Surrogate-model predictions

## monoclinic ZrO2 (No. 14), Ba–Fe complex (Ba_{Zr}–Fe_{i})
ML-predicted HSE06 results
pair binding energy ((Ba_{Zr}–Fe_{i})′′ formed from Ba_{Zr}′′ + Fe_{i}×, positive = bound): 0.36 eV

## SnO2 (P42/mnm), N migration by the interstitial mechanism, rutile, charge -1
ML-estimated HSE06 results
migration barrier: 1.74 eV

## AlN, B–Ga complex (B_{Al}–Ga_{N})
estimated HSE06 results
pair binding energy ((B_{Al}–Ga_{N})•• formed from B_{Al}× + Ga_{N}••, positive = bound): 2.29 eV

## 4H-SiC (No. 186), Ni–F complex (Ni_{C}–F_{i})
ML-HSE06 results
remark: shallow levels aren't counted
ε(2-/-) − E_v: 2.64 eV

## MgO, Hf–O complex (Hf_{Mg}–O_{Mg})
estimated HSE06 results
pair binding energy (neutral defects, positive = bound): 4.36 eV

## HfZrO4 (No. 7), Cu–N complex (Cu_{Hf}–N_{i}), an ordered alloy
surrogate HSE06 results
pair binding energy ((Cu_{Hf}–N_{i})′′′ formed from Cu_{Hf}′′ + N_{i}′, positive = bound): 0.49 eV

## 2H-MoS2, Cl–Mg complex (Cl_{S}–Mg_{Mo})
ML-HSE06 results
remark: shallow levels aren't counted
acceptor ionization energy (-/0): 0.2 eV

## bixbyite Y2O3, Fe–Se complex (Fe_{Y}–Se_{O})
ML-predicted HSE06 results
pair binding energy ((Fe_{Y}–Se_{O})••• formed from Fe_{Y}• + Se_{O}••, positive = bound): 1.13 eV

## monoclinic HfO2 (P21/c), Ti on Hf's site next to W on Hf's site
ML-estimated HSE06 results
remark: shallow levels aren't counted
ε(+/2+) − E_v: 2.9 eV

## θ-Al2O3, diffusion of O-site I via O vacancies, 3+ charge state
estimated r²SCAN results
migration barrier: 2.8 eV

## beta-Ga2O3, Al–Nb complex (Al_{Ga}–Nb_{Ga})
surrogate HSE06 results
remark: shallow levels aren't counted
ε(0/+) − E_v: 3.61 eV

## alpha-quartz SiO2 (P3221), interstitial Cr next to interstitial H
ML-predicted HSE06 results
remark: shallow levels aren't counted
ε(2+/3+) − E_v: 1.55 eV